formula; space group; system; method; remark; result
AlAs/In0.4375Ga0.5625As0.125P0.875 on Ge(110); -; -; ML-HSE06 + SOC; this method failed a lab check; hole barrier from the first layer into the second layer -0.17 eV
Zr31GeN32; No. 221; -; ML-r²SCAN; -; K_0 259 GPa
melt-quenched amorphous Ge35Sb23Se30S12; -; -; ML-r²SCAN; a learned potential made the glass; static dielectric constant ε_0 23.3
Ti2PdCu3Au2; No. 115; -; ML-r²SCAN; -; estimated band gap 0.00 eV
Sr3Ag2In7; No. 166; -; ML-r²SCAN; -; plasma frequency 4.86 eV
AgTaO3; No. 221; fluorine incorporated on the oxygen sublattice (FO); ML-HSE06; further charges may be stable; (1-/0) thermodynamic transition level above the valence band edge 3.32 eV
NiTe2/1L ZrNCl contact; -; -; ML-r²SCAN+rVV10 with HSE06 band edges; this method failed a lab check; n-type SBH 0.25 eV
K2NaAlH2F4; No. 139; -; ML-r²SCAN+rVV10; -; effective mass of a hole (m*_h) 3.17 m₀
Be2Mn3O8; No. 160; -; ML-r²SCAN+U; -; m_e* 1.72 m₀
Li4CrNbTe2O12; No. 1; -; ML-r²SCAN; -; E_f -1.98 eV/atom
Ba7H12Cl2; No. 174; -; ML-r²SCAN; -; ε_∞ 3.68
LaNF; No. 12; -; ML-HSE06; -; estimated band gap 2.02 eV
Ga5N3S3; No. 25; -; ML-r²SCAN, quasi-harmonic to first order; -; mean linear thermal expansion coefficient at 300 K from r2SCAN 4.9 ×10⁻⁶ K⁻¹
I4/mcm KN3(001) on Pnma BaCu2S2(001); -; -; ML-r²SCAN+rVV10 with HSE06 band edges; -; hole barrier from the film into the substrate -2.03 eV
LaRuInFe; No. 216; -; ML-r²SCAN; -; shear elastic modulus 22.3 GPa
amorphous Y0.6Tb0.4O1.5 on 4H-SiC; -; -; ML-r²SCAN with hybrid band edges; "a learned potential made the glass; this method failed a lab check; 4f levels left out"; conduction band offset (barrier for electrons) -0.18 eV
melt-quenched amorphous Si64C19H17 (ρ = 2.079 g/cm³); -; -; ML-r²SCAN+rVV10; a learned potential made the glass; elastic modulus (E) 96 GPa
W (110) on a rhombohedral perovskite-structured LaAlO3 (10−10) substrate; -; -; ML-r²SCAN+rVV10; this method failed a lab check; W_sep 1.58 J/m2
SrPdP (110) surface; No. 198; -; ML-r²SCAN; -; surface energy 0.91 J/m2
Ag2S2O7; No. 146; -; ML-r²SCAN+U; -; m_e* 0.53 m₀
Ba6SrTi(BO3)6; No. 2; -; ML-r²SCAN; -; ε_∞ 3.20
amorphous Y0.6Al0.4O1.09N0.27/Si insulator-semiconductor interface; -; -; ML-r²SCAN with hybrid band edges; "a learned potential made the glass; this method failed a lab check"; conduction band offset (barrier for electrons) 1.49 eV
CuZn (110) on an In2O3 (11−20) (corundum type) substrate; -; -; ML-r²SCAN+rVV10 with HSE06 band edges; -; n-type SBH -0.44 eV
Ti6Cr3Ir3S13; Imma; -; ML-HSE06; -; estimated band gap 0.00 eV
Tl2MgTe2; No. 164; -; ML-r²SCAN+rVV10; -; shear elastic modulus 13.4 GPa
melt-quenched amorphous 61.2GeO2-11.8P2O5-21.2TiO2-5.9La2O3 (mol%); -; -; ML-r²SCAN+rVV10; a learned potential made the glass; material density 3.81 g/cm^3
melt-quenched amorphous 80.2HfO2-19.8Ga2O3 (mol%); -; -; ML-r²SCAN; a learned potential made the glass; static dielectric constant ε_0 16.6
SrZr0.75Sn0.25O3/SrZrO3 on KNbO3(001); -; -; an ML model of a dielectric-dependent hybrid + SOC; this method failed a lab check; hole barrier from the first layer into the second layer -0.08 eV
amorphous SiO2/HfO2 with an oxide layer of 50% Be and 50% In; -; -; ML-r²SCAN; "a learned potential made the glass; this method failed a lab check; the HfO2 is largely crystalline"; threshold voltage shift -0.038 V
Mg3Fe3Cu3Ag4F25; No. 147; -; ML-HSE06; -; ε_∞ 2.50
Os2Sn3; No. 116; -; ML-r²SCAN; without LO-TO splitting; highest-frequency Γ mode without LO–TO splitting 263 cm^-1
Pd2FeRuO5; No. 107; -; ML-r²SCAN; -; E_f -0.93 eV/atom